ML estimates for known or invented materials (not simulated directly).

SrBiO3 (space group P4_2/n) by ML-r²SCAN -> electronic permittivity 6.47
MgZn4S5 (space group Cmc2_1) by ML-r2SCAN and r2SCAN+rVV10 -> static dielectric constant 7.9
tantalum in tungsten at 600 K by ML-r²SCAN -> free energy of segregation to grain boundaries -0.22 eV
BaSn0.75Ti0.25O3/NaTaO3 heterojunction on KTaO3(001) by an ML model of a dielectric-dependent hybrid+SOC (remark: this method failed a lab check) -> hole barrier from the first layer into the second -0.14 eV
Zn2TiGeN4 (space group I-4) by ML-r²SCAN -> static dielectric constant 12.5
Hf2MoO7 (space group Cc) by ML-r²SCAN -> electronic permittivity by r2SCAN 4.58
In0.0625Al0.9375As0.6875P0.3125/In0.1875Ga0.8125As0.625P0.375 heterojunction on GaAs(001) by ML-HSE06+SOC (remark: this method failed a lab check) -> hole barrier from the first layer into the second -0.50 eV
Sr2SiO4 (space group P21/c), F on O's site by ML-HSE (remark: further charges may be stable) -> transition level above valence band (0/-1) 5.32 eV
Fr2NaCu4AgSe4 (space group C2/m), (001) slab by ML-r2SCAN+rVV10 -> ionization energy 2.41 eV
YRh6Ge6 (space group P6/mmm), (0001) slab by ML-r²SCAN -> surface energy 1.45 J/m2
Sc4RuAg (space group F-43m) by ML-r²SCAN -> bulk modulus 87 GPa
Sb15Zr16AsO56 (space group R-3m) by ML-HSE -> predicted band gap 3.14 eV
Zn4Pd12S7 (space group I-43m), (100) slab by ML-r²SCAN -> surface energy 0.87 J/m2
Pu4US10 (space group I4/m) by ML-r²SCAN -> hole mass 2.63 m_e
Ba6Sc2O9 (space group I4/m) by ML-r²SCAN -> bulk modulus 72 GPa
BaMgSbF (space group P4/nmm), (101) slab, from the bulk band edges by ML-r²SCAN -> ionization energy 3.78 eV
amorphous Al70Si14Ba10Sr6 oxide by ML-r2SCAN+rVV10 (remark: a learned potential made the glass) -> formation energy -3.22 eV/atom
UAgAuCl8 (space group P-1) by ML-r2SCAN+rVV10 -> formation energy -1.30 eV/atom
Ga in W at 600 K by ML-r²SCAN -> free energy of segregation to grain boundaries -1.00 eV
MgNi3O4 (space group P21/m), F on O's site, in the growth that favours it most by ML-r2SCAN with HSE06 band edges (remark: further charges may be stable) -> formation energy with Fermi level in mid gap 1.00 eV
TiNi2Ga on AlGaAs2(001) by ML-r2SCAN with HSE06 band edges (remark: this method failed a lab check) -> electron barrier 0.74 eV
Ta2Ga5Tc2Ge3C3 (space group P1), (1-10) surface by ML-GGA-PBEsol -> work function 4.42 eV
Pb4NbTe5 (space group R-3m) by ML-r²SCAN -> electronic permittivity 21.7
Ba2PuTcO6 (space group Fm-3m) by ML-r2SCAN+U -> bulk modulus 149 GPa
ZrCrP (space group Pnma), neutral P vacancy, under phosphorus-rich conditions by ML-r2SCAN+rVV10 -> formation energy 4.70 eV
non-crystalline antimony-tellurium (27 at.% Sb and 73 at.% Te) by ML-r2SCAN+rVV10 (remark: a learned potential made the glass) -> density 5.88 g/cm³
CsYO2 (space group R-3m) by ML-r2SCAN+rVV10 -> formation energy -2.95 eV/atom
LaGa0.75Sc0.25O3/Sr0.5Pb0.5Sn0.75Ti0.25O3 on SrTiO3(001) by an ML model of a dielectric-dependent hybrid+SOC (remark: this method failed a lab check) -> electron barrier from the first layer into the second -1.84 eV
RbNaPdSe5 (space group P21/m), neutral Na vacancy, Na-rich by ML-r²SCAN -> formation energy 2.89 eV
amorphous S88Ta12 oxide by an ML model of a learned potential -> density 3.37 g/cm³
La2ZrIr3Si4 (space group P-4m2) by ML-r²SCAN -> formation energy -1.01 eV/atom
Ba3FeN3 (space group P6_3/m), neutral Fe vacancy, under iron-rich conditions by ML-r²SCAN -> formation energy 3.59 eV